Surrogate-model predictions for real and hypothetical materials (not first-principles results).

Si3Te4 (space group R-3m)
functional: ML-optB86b-vdW
formation energy: 0.06 eV/atom

Cd2HgSnTe4 (space group I-4)
functional: ML-r²SCAN
formation energy: -0.31 eV/atom

Fe2Pd5Au3 (space group Cmmm)
functional: ML-r²SCAN
formation energy: -0.12 eV/atom

Hf3Fe2Ge4 (space group C2/m)
functional: ML-r²SCAN
formation energy: -0.44 eV/atom

Fr2Mn(SO4)2·6H2O (space group P21/c)
functional: ML-r²SCAN+U
formation energy: -1.48 eV/atom

MgNiSi (space group P63mc)
functional: ML-revTPSS
formation energy: -0.38 eV/atom

YZnCrIn8Ag (space group P4/mmm)
functional: ML-r²SCAN
formation energy: -0.13 eV/atom

TlOTiTe3 (space group P21/m)
functional: ML-r²SCAN
formation energy: -1.00 eV/atom

ordered Sr1.5Ca1.5Al2Ge4 (space group C2/m)
functional: ML-r²SCAN
formation energy: -0.57 eV/atom

Si10Ni3As6P9Rh2 (space group P3m1)
functional: ML-r²SCAN
formation energy: -0.32 eV/atom

Sr3Nb2O8 (space group R-3)
functional: ML-r²SCAN+rVV10
formation energy: -3.21 eV/atom

EuAlMoO5 (space group C2/c)
functional: ML-r²SCAN+U
formation energy: -2.87 eV/atom

ordered Al2.5Ga0.5As2 (space group P21)
functional: ML-r²SCAN+rVV10
formation energy: -0.37 eV/atom

NaNb5Ge3 (space group I4/mmm)
functional: ML-r²SCAN
formation energy: -0.33 eV/atom

ScPd2In2 (space group P-3m1)
functional: ML-r²SCAN
formation energy: -0.75 eV/atom

LiSn3Te4 (space group Pm)
functional: ML-r²SCAN+rVV10
formation energy: -0.40 eV/atom